Estimates, from a fitted model

For each compound: ML-estimated thermal conductivity [W/(m K)]; ML-estimated formation enthalpy [eV/atom]
Fe3Ga5S12 | 3.83 -0.8
Tl3SbO3 | 0.82 -1.0
vanadium copper sulfide VCuS2 | 1.65 -0.8
NaB2Br7 | 0.75 -0.9
TbAgZn0.95Cd0.05As2 | 1.52 -0.73
mercury phosphide Hg2P | 6.8 0.03
yttrium lanthanum sulfide Y0.4La1.6S3 | 1.38 -2.4
AlHSeF10 | 1.43 -2.3
BiSeI0.92Br0.08O3 | 0.86 -1.0
BaIn2Te4 | 0.75 -0.9
rubidium calcium chloride RbCaCl3 | 1.56 -2.6
gadolinium gallium arsenide GdGa3As4 | 3.62 -0.64
Mn3Ge2Se9 | 1.90 -0.53
CoSbO | 6.3 -0.9
Ag2ZrTeO6 | 2.17 -1.7
LiCrH8N2F6 | 1.66 -1.6
cerium indium telluride CeInTe2 | 0.82 -1.2
VAg3S4 | 0.82 -0.42
Ba0.49Sr0.51F2 | 3.56 -4.2
Mn0.97Ga0.0008Fe0.0192Mg0.005CO3 | 4.58 -1.8
indium gallium telluride InGaTe3 | 0.93 -0.48
lithium mercury iodide Li3HgI5 | 0.62 -1.0
Cs4RbPb4Cl17 | 0.425 -1.6
calcium praseodymium cobalt oxide Ca0.4Pr1.6CoO4 | 2.17 -2.9
Cu0.75Na0.16Au0.04InTe2 | 1.49 -0.38
Ta2NiSe2O4 | 3.56 -2.0
rubidium lanthanum fluoride Rb3LaF6 | 1.19 -3.5
Cd8Sn3Ge | 22.6 -0.01
DyH4Si5O8 | 2.41 -2.3
strontium indium phosphide Sr3In2P4 (#15) | 2.12 -1.0
silver bismuth iodide Ag3Bi2I9 | 0.274 -0.36
vanadium oxide VO5 | 3.00 -1.3